Estimates, from a fitted model

Columns: ML-estimated formation energy [eV/atom]; ML-estimated bulk modulus [GPa]; ML-estimated highest phonon frequency [wavenumbers]
HgNiSe2 | -0.29 48 234
hexagonal Ta4Pb (space group P63/mmc) | 0.01 170 187
GdAl3 | -0.45 73 325
cubic Ir0.8372W0.0728Se2 (space group Pa-3) | -0.41 120 271
Ag0.97Ge0.03 | 0.01 100 172
CaHN | -0.86 52 3229
CsSe2 | -0.80 12 264
PAu | -0.08 62 429
Sc4Se15Au6 | -0.75 36 272
AsF3 | -2.19 9 686
LaAl0.61Ni4.39 (space group P6/mmm) | -0.36 130 321
Ag7VSe6 | -0.25 47 283
Y2I | -0.95 45 169
SrNd2O4 | -3.53 110 562
Cu3B7IS13 | -0.49 58 792
KZnH2Se2ClO6 | -1.27 27 1595